Surrogate-model predictions

Q: What does ML-r²SCAN+rVV10 give for Fm-3m BaF2(111) on C2221 Y3TaO7(110)?
A: The ideal work of separation (W_sep) is 1.04 J/m2.

Task: estimate the ML-r²SCAN+rVV10 result for the P6_3/mmc scandium monotelluride (10-11)/P4/mbm V3B2(100) interface.
Answer: ideal work of separation (W_sep) 2.94 J/m2

Q: What does ML-r²SCAN+rVV10 give for the P4/mmm titanium aluminide (110)/Fd-3m LaPt2(111) interface?
A: The ideal work of separation (W_sep) is 2.81 J/m2.

Task: estimate the ML-r²SCAN+rVV10 result for the Cmcm zirconium disilicide (001)/Im-3m iron(110) interface.
Answer: ideal work of separation (W_sep) 3.78 J/m2